Rough figures, taken from calculations and perturbed at random.

For the metastable E_c − ε(+4/+3) of the O_C–O_C complex in 4H-silicon carbide (remark: O_C–O_C(+4) may not be converged), approximate HSE06 yields about 1.89 eV.
Within the approximate HSE06 approximation, the metastable E_c − ε(+1/0) for the Cd_Ga–v_N complex in α-gallium(III) nitride takes the value about 2.89 eV.
[approximate HSE06] The metastable E_c − ε(+1/0) for the Hf_In–v_Zn complex in monoclinic IGZO (P2/m, ordered alloy structure) (remark: the host may rearrange around Hf_In–v_Zn(+1)) is about 1.46 eV.
The approximate HSE06 functional places the metastable E_c − ε(−1/−2) for the F_O–Sr_La complex in hexagonal lanthana (P-3m1) at about 0.86 eV.
System: Be on In's site next to C on P's site in zinc-blende InP (F-43m); functional: approximate HSE06; metastable E_c − ε(0/−1): 1.21 eV.
The entry for Zr on Sc's site next to Zr on Sc's site in cubic Sc2O3 (Ia-3) records the approximate HSE06 metastable E_c − ε(+2/+1) as about 0.9 eV.
In the approximate HSE06 description of a vacancy of O next to interstitial H in HfZrO4 (Pc, an ordered alloy) (remark: the atom fills the vacancy), the metastable E_c − ε(+1/0) is about 0.29 eV.
